Task: estimate the ML-r²SCAN+rVV10 result for C13H12HgN8 [P-1].
Answer: m_h 7 mₑ

Task: estimate the ML-r²SCAN+rVV10 result for ML gallium telluride contacted by nickel(100).
Answer: unrelaxed interfacial cleavage energy 1.4 J/m^2